Estimated by a model fitted to DFT

1. V6C5(0001) covered by TbHg(111): ML-r2SCAN+rVV10 work of separation per unit area 3.7 J/m2